{"compound": "AlIn2Ir2NiZr3", "space_group": "Amm2", "method": "ML-r²SCAN", "remark": "probably metallic, and in good metals electrons carry most of the heat", "minimum lattice thermal conductivity [W m⁻¹ K⁻¹]": 0.819}